Neural-network predictions:

## ScAlTe3 (#40)
ML-r2SCAN+rVV10 shifted to the HSE06 gap results
predicted optical absorption onset relative to Eg: 0.30 eV

## FrGaF6 (#2)
ML-r2SCAN shifted to the HSE06 gap results
predicted optical absorption onset relative to Eg: 0.02 eV

## Ag4HgSi2S7 (C2)
ML-r2SCAN shifted to the HSE06 gap results
predicted optical absorption onset relative to Eg: 0.35 eV

## Ba3Hf2O7 (#139)
ML-r2SCAN+U shifted to the HSE06 gap results
predicted optical absorption onset relative to Eg: 0.30 eV

## KMnScCl6 (C2)
ML-r2SCAN+U+rVV10 shifted to the HSE06 gap results
predicted optical absorption onset relative to Eg: 0.10 eV

## RbV3O8 (#11)
ML-r2SCAN shifted to the HSE06 gap results
predicted optical absorption onset relative to Eg: 0.17 eV

## KLiRaBr4 (#11)
ML-r2SCAN+rVV10 shifted to the HSE06 gap results
predicted optical absorption onset relative to Eg: 0.22 eV

## FrK2CrF6 (C2)
ML-r2SCAN+U shifted to the HSE06 gap results
predicted optical absorption onset relative to Eg: 1.63 eV

## TlMgFe2Cl8 (#1)
ML-r2SCAN+U+rVV10 shifted to the HSE06 gap results
predicted optical absorption onset relative to Eg: 0.07 eV

## RbLiNF7 (#14)
ML-r2SCAN shifted to the HSE06 gap results
predicted optical absorption onset relative to Eg: 0.08 eV

## Ca8As5Cl (#82)
ML-r2SCAN shifted to the HSE06 gap results
predicted optical absorption onset relative to Eg: 0.16 eV

## C11K16S6O6 (#2)
ML-r2SCAN+rVV10 shifted to the HSE06 gap results
predicted optical absorption onset relative to Eg: 0.10 eV

## Li8Zr3Ni3Mo3O24 (P42nm)
ML-r2SCAN shifted to the HSE06 gap results
predicted optical absorption onset relative to Eg: 0.17 eV

## Pa3In6HgBr26 (#60)
ML-r2SCAN+rVV10 shifted to the HSE06 gap results
predicted optical absorption onset relative to Eg: 0.36 eV

## Hf6H8Br10O10 (#2)
ML-r2SCAN+rVV10 shifted to the HSE06 gap results
predicted optical absorption onset relative to Eg: 0.27 eV

## Rb9Sr6Cr3In3BiTe24 (#8)
ML-r2SCAN+rVV10 shifted to the HSE06 gap results
predicted optical absorption onset relative to Eg: 0.14 eV